{"compound": "tin(II) sulfide(001) slab", "space_group": "Pnma, #62", "system": "from the bulk band edges", "method": "ML-HSE06", "ionization energy [eV]": 4.87}
{"compound": "Cs₂Mg₅B₄N₈(20-1) slab", "space_group": "C2/c, #15", "system": "from the bulk band edges", "method": "ML-HSE06", "ionization energy [eV]": 3.80}
{"compound": "scandium niobate(20-1) slab", "space_group": "C2/c, #15", "system": "from the bulk band edges", "method": "ML-r2SCAN", "ionization energy [eV]": 6.56}
{"compound": "SnSiO₄(001) slab", "space_group": "Cmmm, #65", "system": "from the bulk band edges", "method": "ML-HSE06", "ionization energy [eV]": 8.02}
{"compound": "orthorhombic perovskite neodymium scandate(100) slab", "system": "from the bulk band edges", "method": "ML-HSE06", "remark": "4f levels left out", "ionization energy [eV]": 7.08}
{"compound": "hafnium titanate(100) slab", "space_group": "P2₁, #4", "system": "from the bulk band edges", "method": "ML-HSE06", "ionization energy [eV]": 8.69}
{"compound": "Fe2MoO6", "space_group": "I41md", "system": "(310) surface, from the bulk band edges", "method": "ML-HSE06", "ionization energy [eV]": 8.11}
{"compound": "RbTaTeO₆(011) slab", "space_group": "P2/c, #13", "system": "from the bulk band edges", "method": "ML-HSE06", "ionization energy [eV]": 7.08}
{"compound": "Cs₆InSb₃(001) slab", "space_group": "P2₁/m, #11", "system": "from the bulk band edges", "method": "ML-HSE06", "ionization energy [eV]": 2.06}
{"compound": "SrAl₂ThO₆(311) slab", "space_group": "Fm-3m, #225", "system": "from the bulk band edges", "method": "ML-HSE06", "ionization energy [eV]": 7.03}
{"compound": "LaMgSbO(102) slab", "space_group": "P4/nmm, #129", "system": "from the bulk band edges", "method": "ML-HSE06", "ionization energy [eV]": 4.07}
{"compound": "Mg₃ZnS₄(210) slab", "space_group": "P-43m, #215", "system": "from the bulk band edges", "method": "ML-r2SCAN", "ionization energy [eV]": 6.51}
{"compound": "BaGeSi₃O₉(0001) slab", "space_group": "P-6c2, #188", "system": "from the bulk band edges", "method": "ML-r2SCAN", "ionization energy [eV]": 4.72}
{"compound": "Cs₄Te₉S₉(001) slab", "space_group": "P-1, #2", "system": "from the bulk band edges", "method": "ML-r2SCAN", "ionization energy [eV]": 4.49}
{"compound": "CaCPO₅(10-10) slab", "space_group": "P3₂21, #154", "system": "from the bulk band edges", "method": "ML-r2SCAN", "ionization energy [eV]": 8.00}
{"compound": "Pb₂Sb₂Si₂O₉(11-1) slab", "space_group": "P2₁/c, #14", "system": "from the bulk band edges", "method": "ML-HSE06", "ionization energy [eV]": 6.26}
{"compound": "scandium mononitride(211) slab", "space_group": "Immm, #71", "system": "from the bulk band edges", "method": "ML-HSE06", "ionization energy [eV]": 3.89}
{"compound": "MgH₂SO₃(100) slab", "space_group": "P2/c, #13", "system": "from the bulk band edges", "method": "ML-HSE06", "ionization energy [eV]": 7.15}
{"compound": "AgNbTeO₆(0001) slab", "space_group": "P-31c, #163", "system": "from the bulk band edges", "method": "ML-HSE06", "ionization energy [eV]": 6.53}
{"compound": "Ba₇AmCu₂P₂Rh₂O₂₀(010) slab", "space_group": "Cc, #9", "system": "from the bulk band edges", "method": "ML-HSE06", "ionization energy [eV]": 4.63}
{"compound": "Sr₂PdO₃(101) slab", "space_group": "Immm, #71", "system": "from the bulk band edges", "method": "ML-r2SCAN", "ionization energy [eV]": 2.26}
{"compound": "Ra3Bi2(PO4)4", "space_group": "C2/c", "system": "(100) surface, from the bulk band edges", "method": "ML-HSE06", "ionization energy [eV]": 6.40}
{"compound": "Sr₂MgB₆O₁₂(12-32) slab", "space_group": "R-3c, #167", "system": "from the bulk band edges", "method": "ML-HSE06", "ionization energy [eV]": 8.00}
{"compound": "NaAlTl₂Zn₂SiTe₇(010) slab", "space_group": "P1, #1", "system": "from the bulk band edges", "method": "ML-HSE06", "ionization energy [eV]": 5.09}